Surrogate-model predictions

formula  space group  case  functional  remark  result
monoclinic HfO2  No. 14  N–Lu complex (N_i–Lu_Hf)  ML-predicted HSE06  shallow levels aren't counted  (0/-1) thermodynamic transition level above the valence band edge 2.83 eV
ZrHfO4  No. 7  Cu–Mg complex (Cu_i–Mg_Zr), modeled as an ordered alloy  ML-predicted HSE06  shallow levels aren't counted  (-1/-3) thermodynamic transition level above the valence band edge 5.18 eV
cubic Y2O3  -  Li–B complex (Li_Y–B_Y)  ML-estimated HSE06  shallow levels aren't counted  (0/-1) thermodynamic transition level above the valence band edge 1.62 eV
alpha-quartz SiO2  No. 154  Na–Zn complex (Na_i–Zn_Si)  surrogate HSE06  shallow levels aren't counted  (+1/0) thermodynamic transition level above the valence band edge 0.77 eV